# Properties predicted by machine learning for materials that may not exist

According to ML-r²SCAN+rVV10 with HSE06 band edges, trigonal Ac2O3(0001) grown on cubic GeTe(100) has a valence offset (film less substrate) of -2.8 eV.
According to ML-r²SCAN+rVV10 with HSE06 band edges, F-43m BAs(110) on P3121 B2O3(01-11) has a valence offset (film less substrate) of 4.4 eV.
According to ML-r²SCAN+rVV10 with HSE06 band edges, P63/mmc CuAlO2(11-20) on P63mc ZnO(11-20) has a valence offset (film less substrate) of 1.2 eV.
According to ML-r²SCAN+rVV10 with HSE06 band edges, tetragonal HfO2(001) grown on cubic PbS(100) has a valence offset (film less substrate) of -3.8 eV.
According to ML-r²SCAN+rVV10 with HSE06 band edges, cubic K2PtCl6(100) grown on cubic Rb2TeCl6(100), coincidence cell 3 has a valence offset (film less substrate) of -0.9 eV.
According to ML-r²SCAN+rVV10 with HSE06 band edges, cubic NaCl(100) grown on grossite CaAl4O7(110) has a valence offset (film less substrate) of -0.8 eV.
At the ML-r²SCAN+rVV10 with HSE06 band edges level, monoclinic Cu2SiSe3(010) grown on rhombohedral SrCN2(01-12) shows a valence offset (film less substrate) of 2.0 eV.
According to ML-r²SCAN+rVV10 with HSE06 band edges, antifluorite Na2O(111) grown on orthorhombic PdP2O6(010) has a valence offset (film less substrate) of 1.5 eV.
According to ML-r²SCAN+rVV10 with HSE06 band edges, orthorhombic SrCaSi(001) grown on tetragonal Bi2O2Se(101) has a valence offset (film less substrate) of 1.5 eV.
At the ML-r²SCAN+rVV10 with HSE06 band edges level, cubic AlP(110) grown on tetragonal CuInS2(103), coincidence cell 2 shows a valence offset (film less substrate) of -0.5 eV.
At the ML-r²SCAN+rVV10 with HSE06 band edges level, orthorhombic SiSe2(110) grown on cubic BeSe(100) shows a valence offset (film less substrate) of -1.4 eV.
According to ML-r²SCAN+rVV10 with HSE06 band edges, Fdd2 PtF4(100) on P-6m2 InSe(0001) has a valence offset (film less substrate) of -2.0 eV.
At the ML-r²SCAN+rVV10 with HSE06 band edges level, cubic SnTe(100) grown on orthorhombic La3TaO7(100) shows a valence offset (film less substrate) of 2.8 eV.
At the ML-r²SCAN+rVV10 with HSE06 band edges level, cubic Si(110) grown on rhombohedral B(01-12) shows a valence offset (film less substrate) of -0.1 eV.
At the ML-r²SCAN+rVV10 with HSE06 band edges level, I4/mmm Sr2ZnN2(001) on P-3m1 CaI2(0001) shows a valence offset (film less substrate) of 3.4 eV.
According to ML-r²SCAN+rVV10 with HSE06 band edges, Fm-3m Cs2ZrCl6(111) on P21 HfZrO4(001) [ferroelectric hafnia (100)] has a valence offset (film less substrate) of 0.1 eV.
According to ML-r²SCAN+rVV10 with HSE06 band edges, cubic KCl(110) grown on cubic NaCl(100) has a valence offset (film less substrate) of 0.2 eV.
At the ML-r²SCAN+rVV10 with HSE06 band edges level, Fm-3m KBr(100) on P63mc ZnO(11-20) shows a valence offset (film less substrate) of -0.8 eV.
At the ML-r²SCAN+rVV10 with HSE06 band edges level, cubic RbI(100) grown on cubic K2Pt(110) shows a valence offset (film less substrate) of -2.4 eV.
At the ML-r²SCAN+rVV10 with HSE06 band edges level, half-Heusler YNiSb(110) grown on tetragonal BaCu2O2(001) shows a valence offset (film less substrate) of 2.0 eV.
According to ML-r²SCAN+rVV10 with HSE06 band edges, cubic MgSe(100) grown on TiO2(100) (P42/mnm) has a valence offset (film less substrate) of 2.5 eV.
According to ML-r²SCAN+rVV10 with HSE06 band edges, cubic GaAs(110) grown on X1-La2SiO5(010) has a valence offset (film less substrate) of 3.2 eV.
At the ML-r²SCAN+rVV10 with HSE06 band edges level, F-43m ZnS(110) on I-43m Ca4Al6O13(100) shows a valence offset (film less substrate) of 1.2 eV.
At the ML-r²SCAN+rVV10 with HSE06 band edges level, trigonal SiO2(01-11) grown on tetragonal SrAu2O4(112) shows a valence offset (film less substrate) of -1.6 eV.